Estimated by a model fitted to DFT

When As on Si's site next to interstitial Ni in zinc-blende SiGe (F-43m) (an ordered alloy) is calculated with ML-predicted HSE (remark: shallow levels aren't counted), the transition level below conduction band (+1/0) is 0.08 eV.

We ran ML-predicted HSE on Ba_Ge–Na_i in diamond-cubic germanium (Fd-3m) (remark: shallow levels aren't counted) and found that its transition level below conduction band (+1/0) is 0.4 eV.

When Sc_Si–Te_C in 4H-carborundum is calculated with estimated HSE (remark: shallow levels aren't counted), the transition level below conduction band (+2/+1) is 3.09 eV.

We ran ML-estimated HSE on C_Mg–Se_O in cubic MgO (magnesium monoxide) (Fm-3m) (remark: shallow levels aren't counted) and found that its transition level below conduction band (+4/+2) is 6.09 eV.

When B_Zr–Ti_Zr in m-zirconium(IV) oxide is calculated with ML-HSE (remark: shallow levels aren't counted), the transition level below conduction band (0/-1) is 4.17 eV.

When C_O–V_Ge in alpha-quartz germanium(IV) oxide is calculated with estimated HSE (remark: shallow levels aren't counted), the transition level below conduction band (+2/+1) is 2.75 eV.

We ran estimated HSE on Al_Ga–Mo_Ga in monoclinic gallium sesquioxide (remark: shallow levels aren't counted) and found that its transition level below conduction band (+3/+2) is 2.86 eV.